# Properties predicted by machine learning (not calculations)

At the ML-r2SCAN+rVV10 level, tetragonal Cd10HgIn6Se20 in P-4m2 (remark: without LO-TO splitting) shows a highest zone-center phonon of 228 cm⁻¹.
According to ML-r²SCAN, Mg2ZrO4 in I41/a (remark: without LO-TO splitting) has a highest zone-center phonon of 699 cm⁻¹.
According to ML-r²SCAN, triclinic HfN4Sr4 in P-1 (remark: without LO-TO splitting) has a highest zone-center phonon of 669 cm⁻¹.
At the ML-r2SCAN+U level, hexagonal F6K2Mo in P63mc (remark: without LO-TO splitting) shows a highest zone-center phonon of 614 cm⁻¹.
According to ML-r2SCAN+rVV10, monoclinic CrCu2Se6 in C2/m (remark: without LO-TO splitting) has a highest zone-center phonon of 282 cm⁻¹.
According to ML-r2SCAN+U, K3SnOF5 in P21 (remark: without LO-TO splitting) has a highest zone-center phonon of 663 cm⁻¹.
At the ML-r²SCAN level, monoclinic As2O7Sn in P21 (remark: without LO-TO splitting) shows a highest zone-center phonon of 1000 cm⁻¹.
According to ML-r²SCAN, La2InGeSbO9 in Imma (remark: without LO-TO splitting) has a highest zone-center phonon of 753 cm⁻¹.
According to ML-r²SCAN, triclinic Zr(HSeO3)2·H2O in P-1 (remark: without LO-TO splitting) has a highest zone-center phonon of 3393 cm⁻¹.
At the ML-r²SCAN level, rhombohedral CaPdSeSi4Y in R3m (remark: without LO-TO splitting) shows a highest zone-center phonon of 439 cm⁻¹.
At the ML-PBE0 level, orthorhombic ordered Hf0.5Ti0.5O2 in Pmc21 (remark: without LO-TO splitting) shows a highest zone-center phonon of 821 cm⁻¹.
At the ML-r2SCAN+rVV10 level, tetragonal OPSbSr4 in I4mm (remark: without LO-TO splitting) shows a highest zone-center phonon of 352 cm⁻¹.
At the ML-HSE06 level, rhombohedral La2O6TeTi in R3 (remark: without LO-TO splitting) shows a highest zone-center phonon of 735 cm⁻¹.
At the ML-HSE06 level, Sr2Ta4P2O17 in Fd-3m (remark: without LO-TO splitting) shows a highest zone-center phonon of 1076 cm⁻¹.
At the ML-r2SCAN+U level, Mg3MnGe2O8 in Pmc21 (remark: without LO-TO splitting) shows a highest zone-center phonon of 805 cm⁻¹.
According to ML-r²SCAN, trigonal CuF6MgRa in P3m1 (remark: without LO-TO splitting) has a highest zone-center phonon of 532 cm⁻¹.
At the ML-r2SCAN+rVV10 level, orthorhombic Rb7S3ScTe2 in Amm2 (remark: without LO-TO splitting) shows a highest zone-center phonon of 333 cm⁻¹.
At the ML-r²SCAN level, rhombohedral Al3ReZr2 in R3m (remark: without LO-TO splitting) shows a highest zone-center phonon of 423 cm⁻¹.
According to ML-r²SCAN, Al2VO4(AsO4) in I-4m2 (remark: without LO-TO splitting) has a highest zone-center phonon of 1011 cm⁻¹.
According to ML-r²SCAN, monoclinic BABF in C2/c (remark: without LO-TO splitting) has a highest zone-center phonon of 1294 cm⁻¹.
At the ML-r2SCAN+U level, tetragonal NbO4Sb in P-4m2 (remark: without LO-TO splitting) shows a highest zone-center phonon of 864 cm⁻¹.
According to ML-r²SCAN, BaMg6O(PO4)4 in Imm2 (remark: without LO-TO splitting) has a highest zone-center phonon of 1158 cm⁻¹.
At the ML-r²SCAN level, rhombohedral tristrontium aluminate in R32 (remark: without LO-TO splitting) shows a highest zone-center phonon of 871 cm⁻¹.
According to ML-r²SCAN, orthorhombic La5Ni6Pt5Zn3 in Imm2 (remark: without LO-TO splitting) has a highest zone-center phonon of 239 cm⁻¹.
According to ML-r²SCAN, ZnBe3Se3S in Pmn21 (remark: without LO-TO splitting) has a highest zone-center phonon of 585 cm⁻¹.
According to ML-r²SCAN, double perovskite O6SbSr2Y (remark: without LO-TO splitting) has a highest zone-center phonon of 744 cm⁻¹.
According to ML-r²SCAN, cubic O11Sb4V2 in P213 (remark: without LO-TO splitting) has a highest zone-center phonon of 950 cm⁻¹.
At the ML-r2SCAN+U level, BaMnCr2Ge2Mo2O19 in Cmme (remark: without LO-TO splitting) shows a highest zone-center phonon of 975 cm⁻¹.
At the ML-r²SCAN level, monoclinic F4ORb2S in P21/c (remark: without LO-TO splitting) shows a highest zone-center phonon of 1073 cm⁻¹.
According to ML-r²SCAN, orthorhombic Nb2NiRh3 in Cmmm (remark: without LO-TO splitting) has a highest zone-center phonon of 240 cm⁻¹.
At the ML-r2SCAN+U level, CuCrF5 in C2/c (remark: without LO-TO splitting) shows a highest zone-center phonon of 636 cm⁻¹.
At the ML-r2SCAN+U level, tetragonal NiS4Te in P4/mmm (remark: without LO-TO splitting) shows a highest zone-center phonon of 405 cm⁻¹.